Machine-learning estimates for materials that may not exist (not simulated directly):

Q: What does ML-r2SCAN+rVV10 give for Tl₂HfBr₄Cl₂ [C2/m]?
A: The hole mass is 1.26 mₑ.

Task: estimate the ML-r2SCAN+rVV10 result for Cs2HfS3 [Cmcm].
Answer: hole mass 0.96 mₑ

Task: estimate the ML-r2SCAN meta-GGA result for Ba(CO₃)Cl [P1].
Answer: hole mass 6.2 mₑ

Q: What does ML-r2SCAN+rVV10 give for C₅H₈N₁₂O₅ [P1̄]?
A: The hole mass is 10.9 mₑ.

Task: estimate the ML-r2SCAN meta-GGA result for Y2CdHfO6 [R3].
Answer: hole mass 3.7 mₑ

Q: What does ML-r2SCAN+rVV10 give for SnSe₅ [C2/m]?
A: The hole mass is 0.49 mₑ.

Task: estimate the ML-r2SCAN meta-GGA result for KNa₃Pt₂C₈Br₄N₈ [P4̄m2].
Answer: hole mass 1.96 mₑ

Task: estimate the ML-r2SCAN meta-GGA result for PbMgCdF₆ [P3̄1c].
Answer: hole mass 1.40 mₑ

Task: estimate the ML-r2SCAN meta-GGA result for Ag₃HgF₆ [P2₁/c].
Answer: hole mass 9.0 mₑ

Q: What does ML-r2SCAN+U give for NiNbO₄ [P2/c]?
A: The hole mass is 1.83 mₑ.

Q: What does ML-r2SCAN+rVV10 give for RbLi2VS4 [I-42m]?
A: The hole mass is 1.61 mₑ.

Q: What does ML-r2SCAN meta-GGA give for AcLaTeO2 [R3]?
A: The hole mass is 1.08 mₑ.

Task: estimate the ML-r2SCAN+rVV10 result for Fr2Se [Fm-3m].
Answer: hole mass 2.81 mₑ

Task: estimate the ML-r2SCAN+rVV10 result for InIrS3 [R-3].
Answer: hole mass 1.14 mₑ

Task: estimate the ML-r2SCAN meta-GGA result for MnAlReO₇ [P3̄].
Answer: hole mass 6.3 mₑ

Task: estimate the ML-r2SCAN meta-GGA result for Na2Ga2O3 [C2/m].
Answer: hole mass 1.43 mₑ

Q: What does ML-r2SCAN+U give for Bi₁₂CuO₂₀ [I222]?
A: The hole mass is 7.3 mₑ.

Q: What does ML-r2SCAN+rVV10 give for K₃AlBi₂S₆ [C2/m]?
A: The hole mass is 1.00 mₑ.

Task: estimate the ML-r2SCAN+rVV10 result for C₆H₁₀CdBr₄N₂ [P2₁/c].
Answer: hole mass 2.99 mₑ

Q: What does ML-r2SCAN+rVV10 give for K₄H₃Cl [R3̄m]?
A: The hole mass is 4.3 mₑ.

Q: What does ML-r2SCAN+U+rVV10 give for Sr₄Ca₂Mn₃Cl₁₈ [Pnnm]?
A: The hole mass is 15.5 mₑ.

Task: estimate the ML-r2SCAN+U result for Mn₂₄GeSi₇O₃₂F₁₆ [Cm].
Answer: hole mass 12.3 mₑ

Task: estimate the ML-r2SCAN meta-GGA result for Cu₆VNbSe₈ [F4̄3m].
Answer: hole mass 0.85 mₑ

Task: estimate the ML-r2SCAN+rVV10 result for DyTi₃Tl₆Br₆Cl₁₅ [P4₂nm].
Answer: hole mass 1.34 mₑ

Task: estimate the ML-r2SCAN+U result for Sm₂WHgO₆ [P2₁/c].
Answer: hole mass 1.62 mₑ

Q: What does ML-r2SCAN+rVV10, averaged at 300 K give for KBrCl₂ [Fddd]?
A: The average hole effective mass is 2.30 mₑ.

Q: What does ML-r2SCAN meta-GGA give for TlYMo₂O₈ [C2/m]?
A: The hole mass is 2.58 mₑ.

Task: estimate the ML-r2SCAN meta-GGA result for Mg₃In₂S₆ [P3̄m1].
Answer: hole mass 2.19 mₑ

Q: What does ML-r2SCAN meta-GGA give for K₃TaBi₄O₁₀ [C2/c]?
A: The hole mass is 2.21 mₑ.

Task: estimate the ML-r2SCAN+rVV10 result for Cs₆Nb₂AlI₃F₁₅ [P1̄].
Answer: hole mass 19.9 mₑ

Q: What does ML-r2SCAN meta-GGA give for RbNaAmTaO₅ [P4/nmm]?
A: The hole mass is 16.2 mₑ.

Task: estimate the ML-r2SCAN+U result for Sr₆Ce₂AmTe₃O₁₈ [Cm].
Answer: hole mass 7.5 mₑ